# Output of a DFT surrogate for possibly hypothetical materials (not simulated directly)

| Compound | Symmetry | Theory | Electron Frohlich coupling |
|---|---|---|---|
| trigonal HfO6TeZn | P-31c | ML-r²SCAN | 1.9 |
| monoclinic Ag2Fe4NaRbS8 | Pc | ML-r²SCAN | 2.5 |
| monoclinic O6Sb2Sn | C2/c | ML-r²SCAN | 2.6 |
| monoclinic O14P4Sn3 | P21/c | ML-r²SCAN+rVV10 and r²SCAN | 6 |
| monoclinic GeO8SrV2 | C2/m | ML-r²SCAN | 6 |
| CsSO2F | P21/m | ML-r²SCAN | 12 |
| triclinic Cl8RuS3 | P-1 | ML-r²SCAN+rVV10 and r²SCAN | 2.5 |
| CsKZn(CN)4 | C2/c | ML-r²SCAN | 11 |
| orthorhombic B2BiCdGaS7 | Cmm2 | ML-r²SCAN | 1.6 |
| monoclinic As2STe2 | C2/m | ML-r²SCAN+rVV10 and r²SCAN | 0.5 |
| triclinic K4MoN2O2 | P-1 | ML-r²SCAN | 3.7 |
| trigonal PbS2 (lead(IV) sulfide) | P-3m1 | ML-r²SCAN+rVV10 and r²SCAN | 0.8 |
| tetragonal AsGa2MnS2 | I-4m2 | ML-r²SCAN | 0.4 |
| B22Sb5P6Se7 | Pm | ML-r²SCAN | 0.07 |
| rhombohedral Ag3S3Y | R-3 | ML-r²SCAN | 1.0 |
| trigonal Bi2Ca2Sr | P-3m1 | ML-r²SCAN+rVV10 and r²SCAN | 1.1 |
| tetragonal AgCd2InS4 | I-42m | ML-r²SCAN+rVV10 and r²SCAN | 0.4 |
| rhombohedral BiErO3 | R3c | ML-r²SCAN | 2.3 |
| trigonal As2O6Ra | P-31m | ML-r²SCAN | 2.3 |
| MgIn2Te2S2 | C2 | ML-r²SCAN+rVV10 and r²SCAN | 0.5 |
| triclinic Ba2HfP4Ti | P-1 | ML-r²SCAN | 1.0 |
| BiP3O9 | Cc | ML-r²SCAN | 6 |
| triclinic SrBAsO5 (strontium boroarsenate) | P-1 | ML-r²SCAN | 2.6 |
| rhombohedral I3S24Sb | R3m | ML-r²SCAN+rVV10 and r²SCAN | 1.1 |